Estimated by a model fitted to DFT

B2 ThTe(110) grown on tetragonal Ti₂N(110) / ML-r²SCAN+rVV10 / interface separation energy: 2.41 J/m2
Nb(110)/rutile-type MgF₂(100) interface / ML-r²SCAN+rVV10 (remark: this method failed a lab check: a work of adhesion's change between two substrates) / work of interfacial separation per unit area: 0.65 J/m2
P63/mmc Ti(10-11) on I-42d CuGaS2(101) / ML-r²SCAN+rVV10 (remark: this method failed a lab check: work of separation) / interface separation energy: 3.04 J/m2
hexagonal YB₂(10-11) grown on rhombohedral In₆WO₁₂(0001) / ML-r²SCAN+rVV10 (remark: this method failed a lab check: work of separation) / interface separation energy: 2.49 J/m2
cubic RuAl(110) grown on orthorhombic TiGe₂(010) / ML-r²SCAN+rVV10 / interface separation energy: 3.42 J/m2
cubic GeTe(100) grown on rhombohedral CaSnF₆(11-20) / ML-r²SCAN+rVV10 / interface separation energy: 0.29 J/m2
rhombohedral Sr₂NBr(10-14) grown on SiO₂(100) (P4₁2₁2) / ML-r²SCAN+rVV10 / interface separation energy: 2.18 J/m2
hexagonal MoS₂(0001) grown on rhombohedral ZnPtF₆(01-12) / ML-r²SCAN+rVV10 / interface separation energy: 0.22 J/m2
Pm-3m TbMg(100) on Fd-3m LuRh2(111) / ML-r²SCAN+rVV10 / interface separation energy: 3.57 J/m2
Fm-3m SrCl2(111) on I4/mmm Ba2SnO4(001) / ML-r²SCAN+rVV10 / interface separation energy: 0.29 J/m2
Y(0001)/scheelite-type LiYF₄(101) interface / ML-r²SCAN+rVV10 (remark: this method failed a lab check: a work of adhesion's change between two substrates) / work of interfacial separation per unit area: 0.85 J/m2
rhombohedral PdCoO₂(0001) grown on hexagonal Ti₃Se₄(10-10) / ML-r²SCAN+rVV10 / interface separation energy: 2.95 J/m2
Nb(110)/M′-fergusonite-type YTaO₄(010) interface / ML-r²SCAN+rVV10 (remark: this method failed a lab check: a work of adhesion's change between two substrates) / work of interfacial separation per unit area: 1.53 J/m2
cubic TiCoSb(100) grown on orthorhombic SrSnO₃(010) / ML-r²SCAN+rVV10 / interface separation energy: 2.3 J/m2
body-centered cubic Nb(110) grown on antifluorite Na₂O(110) / ML-r²SCAN+rVV10 (remark: this method failed a lab check: work of separation) / interface separation energy: 1.77 J/m2
body-centered cubic W(100) grown on cubic BaMoO₃(100) / ML-r²SCAN+rVV10 / interface separation energy: 3.63 J/m2
tetragonal Sn(100) grown on rhombohedral CdCl₂(0001) / ML-r²SCAN+rVV10 (remark: this method failed a lab check: work of separation) / interface separation energy: 0.27 J/m2
Pm-3m LaZn(110) on P-31c Ti6O(10-10) / ML-r²SCAN+rVV10 / interface separation energy: 2.6 J/m2
cubic GaSb(110) grown on orthorhombic Y₃TaO₇(100) / ML-r²SCAN+rVV10 / interface separation energy: 0.71 J/m2
tetragonal Ti₄O₅(100) grown on body-centered cubic Na(100) / ML-r²SCAN+rVV10 / interface separation energy: 0.85 J/m2
NiAl(110)/fluorite-type CaF₂(110) interface / ML-r²SCAN+rVV10 (remark: this method failed a lab check: a work of adhesion's change between two substrates) / work of interfacial separation per unit area: 0.69 J/m2
layered LiNbO₂(0001) grown on hexagonal ZnO(10-10) / ML-r²SCAN+rVV10 / interface separation energy: 1.55 J/m2
orthorhombic BaPdS₂(110) grown on tetragonal SrMoO₄(101) / ML-r²SCAN+rVV10 / interface separation energy: 0.85 J/m2
orthorhombic YGe₃(010) grown on tetragonal Ga₂AsP(100) [zincblende (110)] / ML-r²SCAN+rVV10 (remark: this method failed a lab check: work of separation) / interface separation energy: 1.84 J/m2
Fm-3m HfC(100) on P-3m1 PtSe2(0001) / ML-r²SCAN+rVV10 / interface separation energy: 0.86 J/m2
TiN(001) on MoO2(100) (tugarinovite structure) / ML-r²SCAN+rVV10 (remark: this method has passed no lab check, and failed one on pairs that react) / work of interfacial separation per unit area: 2.07 J/m2
hexagonal Zr₅Si₃(10-10) grown on orthorhombic SrSnO₃(001) / ML-r²SCAN+rVV10 (remark: this method failed a lab check: work of separation) / interface separation energy: 3.62 J/m2
tetragonal TiAlN₂(001) [rock salt (100)] grown on cubic KMgF₃(100) / ML-r²SCAN+rVV10 (remark: this method failed a lab check: work of separation) / interface separation energy: 1.77 J/m2
monoclinic NbAs₂(20-1) grown on orthorhombic NiSi(001) / ML-r²SCAN+rVV10 / interface separation energy: 2.25 J/m2
cubic Sr₃SnO(100) grown on hexagonal AlN(11-20) / ML-r²SCAN+rVV10 (remark: this method failed a lab check: work of separation) / interface separation energy: 2.21 J/m2
orthorhombic perovskite NdGaO₃(001) grown on cubic ScPtSb(110) / ML-r²SCAN+rVV10 / interface separation energy: 1.76 J/m2
hexagonal TaB₂(0001) grown on hexagonal Hf₅Ge₃(10-10) / ML-r²SCAN+rVV10 / interface separation energy: 4.7 J/m2